Neural-network predictions for known or invented materials:

| compound | space group | theory | remark | result |
|---|---|---|---|---|
| a-Si0.39Mg0.38La0.23O0.986N0.346 | - | ML-r2SCAN | a learned potential made the glass | estimated gap with tail states 3.08 eV |
| La2MgHfSe6(001) slab | No. 14 | ML-r2SCAN+rVV10 | - | surface energy 0.77 J/m2 |